Estimated by a model fitted to DFT

o-HfO2 (space group Pca21), As on O's site next to interstitial Cu
functional: ML-predicted HSE06
remark: shallow levels aren't counted
ε(+1/0) measured down from the conduction band edge: 3.63 eV